ML estimates (not calculations):

MoTc2V (#225) was studied in ML-r²SCAN, where its bulk modulus equals 287 GPa.
CuO4Pt3 (#65) was studied in ML-r²SCAN+U, where its bulk modulus equals 197 GPa.
Fe4Mn2Sn6Zr (#83) was studied in ML-r²SCAN, where its bulk modulus equals 85 GPa.
Within ML-r²SCAN, AgAl2In7Sc10 (#111) is found to have a bulk modulus of 74 GPa.
Within ML-r²SCAN, HgInPSe (#31) is found to have a bulk modulus of 57 GPa.
Within ML-r²SCAN, As2BBaKO8 (#9) is found to have a bulk modulus of 51.4 GPa.
Within ML-r²SCAN+U+rVV10, MgMoO4 (#63) is found to have a bulk modulus of 69 GPa.
Within ML-r²SCAN, B2Hf3Ru5 (#127) is found to have a bulk modulus of 251 GPa.
La3Pt4Si2 (#12) was studied in ML-r²SCAN+rVV10, where its bulk modulus equals 115 GPa.
NbV2Zn7B29W21 (Pmmm) was studied in ML-r²SCAN, where its bulk modulus equals 297 GPa.
In2Os3Se4 (#14) was studied in ML-r²SCAN, where its bulk modulus equals 108 GPa.
Zn4CrIr4RuAu (R-3m) was studied in ML-r²SCAN, where its bulk modulus equals 218 GPa.
Within ML-r²SCAN, Y2Cu2S3 (R-3m) is found to have a bulk modulus of 90 GPa.
C18F26N2O20Y2 (#115) was studied in ML-r²SCAN+rVV10, where its bulk modulus equals 16.5 GPa.
Within ML-r²SCAN, Hf2NiPd (#12) is found to have a bulk modulus of 157 GPa.
La2Hf2Ag3 (C2/m) was studied in ML-r²SCAN, where its bulk modulus equals 68 GPa.
Ca8IrPt2 (#12) was studied in ML-r²SCAN, where its bulk modulus equals 34.3 GPa.
Gd2W4O15 (P21/c) was studied in ML-r²SCAN+U, where its bulk modulus equals 42.9 GPa.
Cu10Hg3Zn2Ge5S20 (C2) was studied in ML-r²SCAN, where its bulk modulus equals 78 GPa.
Within ML-r²SCAN, N5Np2Re4Si2W (#26) is found to have a bulk modulus of 254 GPa.
Within ML-r²SCAN, C8MgV15 (#8) is found to have a bulk modulus of 206 GPa.
Within ML-r²SCAN, La3Pd4Sn7 (#12) is found to have a bulk modulus of 86 GPa.
Within ML-r²SCAN, Ge6Ni7W4 (#26) is found to have a bulk modulus of 207 GPa.
AsC2Pa3 (#194) was studied in ML-r²SCAN, where its bulk modulus equals 153 GPa.
Ga2LaMg (#62) was studied in ML-r²SCAN, where its bulk modulus equals 59 GPa.
Within ML-r²SCAN, B3Rh2 (#187) is found to have a bulk modulus of 277 GPa.
Ag3Ca5Ir5Pd2Sn5 (#36) was studied in ML-r²SCAN, where its bulk modulus equals 99 GPa.
Within ML-r²SCAN, N7Th2U2 (#107) is found to have a bulk modulus of 186 GPa.
HfScZr (#107) was studied in ML-r²SCAN, where its bulk modulus equals 80 GPa.
Within ML-r²SCAN, LaSnZn2 (#123) is found to have a bulk modulus of 61 GPa.
Within ML-r²SCAN, CaIn15Sn4 (Pmm2) is found to have a bulk modulus of 40.4 GPa.
Ac7CaS12 (#162) was studied in ML-r²SCAN, where its bulk modulus equals 54 GPa.